According to ML-DFT-r2SCAN, Mg2C [P4/mmm] has an interband part of Im ε(ω) at a photon energy of 2 eV of 8.
According to ML-DFT-r2SCAN, the actinium sodium platinum oxide Ac2NaPtO6 [#225] has an interband part of Im ε(ω) at a photon energy of 2 eV of 0.44.
According to ML-DFT-r2SCAN, Si1 Sn1 Tb1 [#189] has an interband part of Im ε(ω) at a photon energy of 2 eV of 25.
According to ML-r2SCAN+rVV10, Ge5 S1 Se4 [#139] has an interband part of Im ε(ω) at a photon energy of 2 eV of 52.
According to ML-DFT-r2SCAN, the yttrium palladium germanide Y2PdGe2 [#12] has an interband part of Im ε(ω) at a photon energy of 2 eV of 16.
According to ML-DFT-r2SCAN, Sr5Ir19P12 [P-62m] has an interband part of Im ε(ω) at a photon energy of 2 eV of 17.
At the ML-DFT-r2SCAN level, Ta4VRh intermetallic [#123] shows an interband part of Im ε(ω) at a photon energy of 2 eV of 24.
At the ML-DFT-r2SCAN level, CaAu2Pt2In intermetallic [#164] shows an interband part of Im ε(ω) at a photon energy of 2 eV of 13.